Surrogate-model predictions

A vacancy left by a missing Hf atom as a nearest neighbour of a single N interstitial in monoclinic HfO2 [P21/c] was studied in estimated HSE06, where its binding energy for E_F pinned at mid-gap equals 3.29 eV.